| Crystal | Method | Remark | Effective workfunction Φ_eff [eV] |
|---|---|---|---|
| Mn3Si on amorphous SiO2 | ML-r2SCAN meta-GGA | a learned potential made the glass; this method failed a lab check | 4.3 |
| CoNb on amorphous HfSiO4 | ML-r2SCAN meta-GGA | a learned potential made the glass; this method failed a lab check | 4.1 |
| Pt3Lu/a-HfO2 interface | ML-r2SCAN meta-GGA | a learned potential made the glass; this method failed a lab check | 4.4 |
| AlCo/a-ZrO2 interface | ML-r2SCAN meta-GGA | a learned potential made the glass; this method failed a lab check | 3.9 |
| Co3Ag/a-Al2O3 interface | ML-r2SCAN meta-GGA | a learned potential made the glass; this method failed a lab check | 4.2 |
| Ta3Bi/a-Al2O3 interface | ML-r2SCAN meta-GGA | a learned potential made the glass; this method failed a lab check | 4.3 |
| largely disordered Pb3Ru/a-Al2O3 interface, with 4.5 interfacial O atoms per nm² | ML-r2SCAN meta-GGA | a learned potential made the glass; this method failed a lab check | 4.6 |
| BiLa/a-SiO2 interface | ML-r2SCAN meta-GGA | a learned potential made the glass; this method failed a lab check | 3.2 |